BaWIO6 [C2, no. 5] by ML-r2SCAN -> m_h* 8.5 m0
BiAuV2S6 [P21/m, no. 11] by ML-r2SCAN+rVV10 -> m_h* 1.55 m0
KRa2ReN4 [P21] by ML-r2SCAN -> m_h* 6.5 m0
MgAl2Se4 [R-3m, no. 166] by ML-r2SCAN+rVV10, averaged at 300 K -> average hole effective mass 2.07 m0
NbO2F [C2221, no. 20] by ML-r2SCAN -> m_h* 2.72 m0
Rb2TeI4 [I4/mmm, no. 139] by ML-r2SCAN+rVV10 -> m_h* 4.6 m0
BaAg2SnTe2Se2 [Fmm2, no. 42] by ML-r2SCAN+rVV10 -> m_h* 0.41 m0
CuAmP2S6 [P-1] by ML-r2SCAN -> m_h* 4.0 m0